Machine-learning estimates.

ML-r2SCAN gives the scandium carbide Sc4C3 in No. 221 a shear modulus G of 90 GPa.